Ga₄Sb₃As (space group P4̄3m), B substituting for As
functional: ML-HSE06
remark: further charges may be stable
(1−/0) level relative to the valence band maximum: 0.04 eV

TlYMgTe₃ (space group Cmcm), Mg vacancy
functional: ML-DD-RSH-CAM
remark: further charges may be stable
(1−/0) level relative to the valence band maximum: 0.23 eV

Sr₃Al₃Ge₂SbO₁₄ (space group P321), La substituting for Ge
functional: ML-r2SCAN with HSE06 band edges
remark: further charges may be stable
(1−/0) level relative to the valence band maximum: 1.83 eV

Sb4SeSO4 (space group P21/c), Se vacancy
functional: ML-HSE06
remark: further charges may be stable
(1−/0) level relative to the valence band maximum: 1.88 eV

BeP₂ (space group C2/c), C substituting for P
functional: ML-r2SCAN with HSE06 band edges
remark: further charges may be stable
(1−/0) level relative to the valence band maximum: 0.14 eV

C₁₃H₉NO₄ (space group P1̄), Li substituting for H
functional: ML-r2SCAN with HSE06 band edges
remark: further charges may be stable
(1−/0) level relative to the valence band maximum: 2.67 eV

Li₂Mg₃SnP₄ (space group P3̄m1), Cu substituting for Li
functional: ML-r2SCAN with HSE06 band edges
remark: further charges may be stable
(1−/0) level relative to the valence band maximum: 1.11 eV

SiS₂ (space group I4̄2d), Sn substituting for S
functional: ML-HSE06
remark: further charges may be stable
(1−/0) level relative to the valence band maximum: 2.75 eV

Lu2Sc4WN8 (space group Cm), Zn on Sc's site
functional: ML-r2SCAN with HSE06 band edges
remark: further charges may be stable
(1−/0) level relative to the valence band maximum: 0.11 eV

CuInSiS₄ (space group I4̄), S vacancy
functional: ML-DD-RSH-CAM
remark: further charges may be stable
(1−/0) level relative to the valence band maximum: 3.10 eV

Ga₃AlN₄ (space group Pm), Be substituting for Al
functional: ML-r2SCAN with HSE06 band edges
remark: further charges may be stable
(1−/0) level relative to the valence band maximum: 0.62 eV

InS (space group R3m), P substituting for S
functional: ML-r2SCAN+rVV10 with HSE06 band edges
remark: further charges may be stable
(1−/0) level relative to the valence band maximum: 0.37 eV

CaY₂Si₂S₈ (space group Cc), Ca antisite on the Si site
functional: ML-HSE06
remark: further charges may be stable
(1−/0) level relative to the valence band maximum: 1.13 eV

Mg₃WO₆ (space group R3̄), Fe substituting for W
functional: ML-r2SCAN with HSE06 band edges
remark: further charges may be stable
(1−/0) level relative to the valence band maximum: 1.48 eV

o-HfO₂ (space group Pca2₁), Nb substituting for Hf
functional: ML-r2SCAN
remark: further charges may be stable
(1−/0) level relative to the valence band maximum: 4.17 eV

SrAcSbTe (space group R3m), Hf on Ac's site
functional: ML-r2SCAN+rVV10 with HSE06 band edges
remark: further charges may be stable
(1−/0) level relative to the valence band maximum: 1.34 eV

LaCuOSe (space group P4/nmm), N substituting for Se
functional: ML-HSE06
remark: further charges may be stable
(1−/0) level relative to the valence band maximum: 0.73 eV

Ba₆SrZr(BiO₃)₆ (space group R3̄), Ba vacancy
functional: ML-HSE06
remark: further charges may be stable
(1−/0) level relative to the valence band maximum: 0.53 eV

BaLu₂Ga₂Te₄S₃ (space group P1̄), Te vacancy
functional: ML-r2SCAN+rVV10 with HSE06 band edges
remark: further charges may be stable
(1−/0) level relative to the valence band maximum: 1.59 eV

SrSc₂Se₄ (space group Cmcm), N substituting for Sc
functional: ML-r2SCAN+rVV10 with HSE06 band edges
remark: further charges may be stable
(1−/0) level relative to the valence band maximum: 0.91 eV

K₆Cs₃GaSb₄ (space group P6₃/mmc), Ti substituting for Ga
functional: ML-HSE06
remark: further charges may be stable
(1−/0) level relative to the valence band maximum: 1.48 eV

K₂TiTeSe₂ (space group Cmcm), K self-interstitial
functional: ML-HSE06
remark: further charges may be stable
(1−/0) level relative to the valence band maximum: 1.60 eV

CuInS₂ (space group P6₃/mmc), H interstitial
functional: ML-r2SCAN with HSE06 band edges
remark: further charges may be stable
(1−/0) level relative to the valence band maximum: 1.02 eV

topaz-type Al₂GeO₄F₂, Cl substituting for O
functional: ML-HSE06
remark: further charges may be stable
(1−/0) level relative to the valence band maximum: 5.10 eV

CdAl₂Te₄ (space group I4̄), Mg substituting for Al
functional: ML-HSE06
remark: further charges may be stable
(1−/0) level relative to the valence band maximum: 0.23 eV

Fr₃NbF₈ (space group I4̄2m), Ti substituting for Nb
functional: ML-DD-RSH-CAM
remark: further charges may be stable
(1−/0) level relative to the valence band maximum: 4.42 eV

RbGaCr₂O₈ (space group C2/m), H interstitial
functional: ML-HSE06
remark: further charges may be stable
(1−/0) level relative to the valence band maximum: 3.62 eV

Cd₂GeSiAs₄ (space group I4̄), C substituting for As
functional: ML-DD-RSH-CAM
remark: further charges may be stable
(1−/0) level relative to the valence band maximum: 0.00 eV

MgSe (space group F-43m), As on Se's site
functional: ML-r2SCAN with HSE06 band edges
remark: further charges may be stable
(1−/0) level relative to the valence band maximum: 1.71 eV

MgIn₄P₄Se (space group R3m), P antisite on the Se site
functional: ML-HSE06
remark: further charges may be stable
(1−/0) level relative to the valence band maximum: 0.07 eV

Mg2Zn3SeS4 (space group I-4m2), N on S's site
functional: ML-r2SCAN with HSE06 band edges
remark: further charges may be stable
(1−/0) level relative to the valence band maximum: 0.75 eV